Neural-network predictions for possibly hypothetical materials (not simulated directly)

formula & space group & system & theory & formation energy [eV] \\
\hline
Mg$_{3}$Ge$_{2}$B$_{6}$O$_{16}$ & P$\bar{1}$, triclinic & neutral Va$_{\mathrm{Ge}}$, Ge-rich & ML-r²SCAN & 10.42 \\
Sc2Nb4C3N3 & P-3m1 & neutral N vacancy, N-rich & ML-r²SCAN & 2.38 \\
Mn2TaSe6 & C2/m & neutral Mn vacancy, Mn-rich & ML-r2SCAN+rVV10 & 3.00 \\
magnesium gallium sulfide & P$\bar{4}$2m, tetragonal & neutral Va$_{\mathrm{S}}$, S-rich & ML-r2SCAN+rVV10 & 3.06 \\
Ga$_{2}$TeS$_{4}$ & I4/m, tetragonal & neutral Va$_{\mathrm{Ga}}$, Ga-rich & ML-r2SCAN+rVV10 & 3.89 \\
Y$_{4}$Te$_{3}$S$_{3}$ & Pnma, orthorhombic & neutral Va$_{\mathrm{Y}}$, Y-rich & ML-r2SCAN+rVV10 & 6.25 \\
HfRb$_{4}$O$_{4}$ & P4$_{2}$/nmc, tetragonal & neutral Va$_{\mathrm{O}}$, O-rich & ML-r2SCAN+rVV10 & 5.99 \\
SrGeTe$_{3}$ & P2$_{1}$/c, monoclinic & neutral Va$_{\mathrm{Te}}$, Te-rich & ML-r2SCAN+rVV10 & 0.70 \\
ZnCuPtTi & F$\bar{4}$3m, cubic & neutral Va$_{\mathrm{Ti}}$, Ti-rich & ML-r²SCAN & 1.68 \\
FeLaTe$_{3}$ & I4mm, tetragonal & neutral Va$_{\mathrm{La}}$, La-rich & ML-r²SCAN & 4.95 \\
CdMg$_{2}$Te$_{3}$ & Cmc2$_{1}$, orthorhombic & neutral Va$_{\mathrm{Te}}$, Te-rich & ML-r2SCAN+rVV10 & 3.20 \\
AlCdAgSe$_{3}$ & Cc, monoclinic & neutral Va$_{\mathrm{Ag}}$, Ag-rich & ML-r2SCAN+rVV10 & 0.73 \\
InNiNb & F$\bar{4}$3m, cubic & neutral Va$_{\mathrm{In}}$, In-rich & ML-r²SCAN & 4.38 \\
ScSr$_{4}$HO$_{5}$ & P2$_{1}$/c, monoclinic & neutral Va$_{\mathrm{O}}$, O-rich & ML-r²SCAN & 6.48 \\
ZnGe2O4 & I41/a & neutral O vacancy, O-rich & ML-r2SCAN+U & 3.96 \\
zirconium oxyphosphate & Cmce, orthorhombic & neutral Va$_{\mathrm{O}}$, O-rich & ML-r²SCAN & 4.73 \\
AuAsTe$_{2}$ & P2, monoclinic & neutral Va$_{\mathrm{As}}$, As-rich & ML-r2SCAN+rVV10 & 1.05 \\
Nb$_{3}$Ta$_{2}$Te$_{4}$ & C2/m, monoclinic & neutral Va$_{\mathrm{Ta}}$, Ta-rich & ML-r2SCAN+rVV10 & 1.24 \\
InTlNa$_{2}$Se$_{4}$ & I$\bar{4}$, tetragonal & neutral Va$_{\mathrm{In}}$, In-rich & ML-r2SCAN+rVV10 & 3.81 \\
Ca2CrCuPO3 & Pm & neutral Cr vacancy, Cr-rich & ML-r²SCAN & 3.22 \\
Bi$_{2}$Y & Cmcm, orthorhombic & neutral Va$_{\mathrm{Y}}$, Y-rich & ML-r²SCAN & 3.24 \\
RhCr$_{8}$ & I4/mmm, tetragonal & neutral Va$_{\mathrm{Cr}}$, Cr-rich & ML-r²SCAN & 1.91 \\
Zn2MoTe4 & I-42m & neutral Zn vacancy, Zn-rich & ML-r2SCAN+rVV10 & 1.81 \\
In$_{15}$Au$_{17}$Ta$_{16}$ & I$\bar{4}$3m, cubic & neutral Va$_{\mathrm{In}}$, In-rich & ML-r²SCAN & 2.86 \\
Tl$_{2}$P$_{2}$SeS$_{3}$ & P2$_{1}$, monoclinic & neutral Va$_{\mathrm{Se}}$, Se-rich & ML-r²SCAN & 1.26 \\
silver indium oxide & R$\bar{3}$m, rhombohedral & neutral Va$_{\mathrm{O}}$, O-rich & ML-r²SCAN & 3.54 \\
Gd2Ti2O7 & Cmc21 & neutral O vacancy, O-rich & ML-r²SCAN & 5.77 \\
Au$_{3}$SbS$_{3}$ & R3c, rhombohedral & neutral Va$_{\mathrm{Sb}}$, Sb-rich & ML-r2SCAN+rVV10 & 2.25 \\
MoY$_{2}$Ba$_{3}$O$_{9}$ & Immm, orthorhombic & neutral Va$_{\mathrm{Y}}$, Y-rich & ML-r²SCAN & 11.98 \\
Lu2Ti2O5Se2 & Cmmm & neutral Se vacancy, Se-rich & ML-r²SCAN & 2.52 \\
Ta$_{6}$B$_{12}$C$_{5}$ & P$\bar{3}$1m, trigonal & neutral Va$_{\mathrm{Ta}}$, Ta-rich & ML-r²SCAN & 2.28 \\
Sc3HfO & P4/mmm & neutral Hf vacancy, Hf-rich & ML-r²SCAN & 1.89 \\